Learned estimates of DFT results for materials that may not exist (not first-principles results):

ML-r2SCAN meta-GGA predicts that Sr2EuReO6 (P2_1/c) has a single-crystal elastic constant C12 of 112 GPa.
ML-r2SCAN meta-GGA predicts that ν-samarium borate has a total intensity of the IR-active modes of 4398 km/mol.
ML-r2SCAN meta-GGA gives La2Ag3Ga (Cm) a universal anisotropy of 0.68.
ML-r²SCAN+rVV10 gives ZrVSc4 (C2/m) a longitudinal sound velocity vL of 5.40 km/s.
ML-r²SCAN+U predicts that Ca3ScTi3Mn2B6O22 (P2_1/c) has a lattice vibrational free energy at 50 K of 91.7 meV atom⁻¹.
ML-r2SCAN meta-GGA predicts that La2TiRu4Ge3 (P-4m2) has an absorption cross section per unit volume of a small sphere in water from 400 to 700 nm of 11.3 μm²/μm³.
ML-r²SCAN+rVV10 gives LiAuBr4 (P2_1/c) a longitudinal sound velocity vL of 2.39 km/s.
ML-r2SCAN meta-GGA predicts that ZnO3 (Pm-3m) has a reflectance (λ = 650 nm) of 59.2 %.